Machine-learning estimates, not calculations

When In on the O site adjacent to a Cr interstitial in bixbyite In2O3 (Ia-3) is calculated with surrogate hybrid DFT (HSE06), the complex binding energy (> 0 is attractive) for Fermi level at the host's own trapped hole's level is -2.75 eV.
We ran estimated hybrid DFT (HSE06) on a substitutional Ti impurity at the Zn site adjacent to a Cl interstitial in B4 OZn (remark: shallow levels aren't counted) and found that its (+2/+3) charge transition level below the CBM is 0.82 eV.
We ran ML-estimated hybrid DFT (HSE06) on a substitutional Ge impurity at the Si site adjacent to a N interstitial in low quartz (O2Si) and found that its complex binding energy (> 0 is attractive) for (Ge_Si–N_i)• formed from Ge_Si× + N_i• is 0.12 eV.
When Zr on the O site adjacent to a H interstitial in ordered Hf0.5Zr0.5O2 (Pc) (ordered alloy structure) is calculated with estimated hybrid DFT (HSE06) (remark: shallow levels aren't counted), the (+5/+7) charge transition level above the VBM is 2.14 eV.